Surrogate-model predictions

According to ML-estimated r2SCAN+rVV10, A15 W(100) deposited on cubic PrN(100) (remark: this method failed a lab check: work of separation) has a work of separation W_sep of 3.38 J/m^2.

According to ML-estimated r2SCAN+rVV10, cubic TiN(100) deposited on cubic SrTl(100) has a work of separation W_sep of 1 J/m^2.

According to ML-estimated r2SCAN+rVV10, tetragonal MoO₂(101) deposited on pyroxene-type BiGaO₃(001) (remark: this method failed a lab check: work of separation) has a work of separation W_sep of 1.67 J/m^2.

At the ML-estimated r2SCAN+rVV10 level, trigonal Sb₂Te(0001) deposited on orthorhombic HfSi₂(010) shows a work of separation W_sep of 1.42 J/m^2.

According to ML-estimated r2SCAN+rVV10, monoclinic NdSe₂(100) deposited on cubic CoAl₂O₄(100) has a work of separation W_sep of 1.57 J/m^2.

At the ML-estimated r2SCAN+rVV10 level, P63/mcm Y5Si3(0001) on P3112 V6C5(0001) shows a work of separation W_sep of 3.8 J/m^2.

According to ML-estimated r2SCAN+rVV10, tetragonal WSi₂(101) deposited on cubic LaPd₃(110) has a work of separation W_sep of 3.5 J/m^2.

According to ML-estimated r2SCAN+rVV10, fluorite-type CeO₂(110) with a Pt(111) overlayer (remark: this method failed a lab check: a work of adhesion's change between two substrates) has a work of separation W_sep of 1.27 J/m^2.